Within ML-r²SCAN with HSE06's shift, amorphous Hf76Ca12N12 oxide (remark: a learned potential made the glass; this method failed a lab check) is found to have a predicted Tauc gap of 4.7 eV.